Estimates only: a machine-learned model predicted what each named method would give, and no value below is a calculation or measurement. Some random noise has been added.

The ML-estimated DFT (r2SCAN) prediction for the interface segregation energy (lowest-energy interface site minus semiconductor bulk site) of Be occupying one Si site at the boundary between Si(110) and a film of Na (remark: an idealized interface) is -1.50 eV.
Checked the ML-estimated DFT (r2SCAN) segregation energy (energy change on moving the dopant from inside the semiconductor to its most stable interface site) for a single Ru interstitial located at the Si(001)/Sc0.6La0.4O1.5 boundary (remark: an idealized interface; a learned potential made the glass) and got -0.2 eV.
Here the segregation energy (final minus initial energy as the dopant leaves the semiconductor interior for the best interface site) for an extra Au atom between lattice sites at the Si(111) face beneath a layer of Ta2B (remark: an idealized interface) is given by ML-estimated DFT (r2SCAN) as -3.3 eV.
If you need the dopant segregation energy (best interface site relative to the semiconductor interior, negative if the interface is preferred) for the Te-on-Si substitution in the interfacial region of ScGa2/Si(001) (remark: an idealized interface), ML-estimated DFT (r2SCAN) gives about -1.81 eV.
With the ML-estimated DFT (r2SCAN) functional, the solute segregation energy (energy with the dopant at its preferred interface site less that with it in the semiconductor) for the TiN/Ge(110) heterointerface hosting Be substituting for Ge (remark: an idealized interface) works out to -0.53 eV.
Q: What is the ML-estimated DFT (r2SCAN) segregation energy per dopant atom for HfO2 on Si(001) with one As atom in place of a host Si atom at the interface (remark: an idealized interface; a learned potential made the glass)? A: -0.47 eV.
For Ti at an interstitial site at the Ge(001) face beneath a layer of Pt3Si (cementite type) (remark: an idealized interface), the interfacial segregation energy (energy at the preferred interface site, taking the semiconductor interior as zero) expected from ML-estimated DFT (r2SCAN) is about -2.84 eV.
The ML-estimated DFT (r2SCAN) result for the bulk-to-interface segregation energy of GdSi2 (ThSi2 type) on Si(110) with an interstitial Li atom at the interface (remark: an idealized interface) is about -0.2 eV.
Within ML-estimated DFT (r2SCAN), the segregation energy (minimum dopant energy over interface sites minus its energy within the semiconductor) for an interstitial N atom at the plane of contact between Pt2Si and Si(111) (remark: an idealized interface) comes to about -0.5 eV.
The ML-estimated DFT (r2SCAN) prediction for the interface segregation energy of the Ti2In5 (relaxed from COD 7222709)/Si(001) heterointerface hosting a single S atom replacing Si (remark: an idealized interface) is -2.8 eV.
ML-estimated DFT (r2SCAN) interface segregation energy (referenced to the dopant inside the semiconductor, negative if the best interface site attracts it) for an interstitial vanadium atom at the junction of ZrSi and Ge(001) (remark: an idealized interface): about -2.67 eV.
In this work, the segregation energy (best interface site versus semiconductor bulk, negative values favour pile-up) for interstitial Al at the Ta2Si/SiGe(001) interface (remark: an idealized interface) at the ML-estimated DFT (r2SCAN) level is -2.7 eV.
For reference, the ML-estimated DFT (r2SCAN) interface segregation energy (lowest-energy interface site minus semiconductor bulk site) for a single Sc interstitial at the interface that Ge(001) forms with HfGe2 (C49) (remark: an idealized interface) is -2.2 eV.
Checked the ML-estimated DFT (r2SCAN) segregation energy per atom (most stable interface position minus a position inside the semiconductor) for an interstitial Ni atom sitting between the Cr film and the Ge(001) surface (remark: an idealized interface) and got -2.8 eV.
Result for O at an interstitial site at an interface site in the ZrGe (FeB type)/Ge(001) stack (remark: an idealized interface), ML-estimated DFT (r2SCAN) level, interface segregation energy (referenced to the dopant inside the semiconductor, negative if the best interface site attracts it): -2.4 eV.
As for one vanadium atom in an interstitial position at the junction of WNi4 and Si(001) (remark: an idealized interface), the dopant segregation energy (positive if the dopant prefers the semiconductor interior to every interface site) with ML-estimated DFT (r2SCAN) comes out at -2.08 eV.
The entry for the HfO2/Ge(001) interface with a single Pt interstitial (remark: an idealized interface; a learned potential made the glass) records the ML-estimated DFT (r2SCAN) dopant segregation energy (best interface site relative to the semiconductor interior, negative if the interface is preferred) as about -1.18 eV.
For a system consisting of the Pt (fcc)/Ge(001) heterointerface hosting the Cr interstitial (remark: an idealized interface), the ML-estimated DFT (r2SCAN) segregation energy (minimum dopant energy over interface sites minus its energy within the semiconductor) is -2.2 eV.
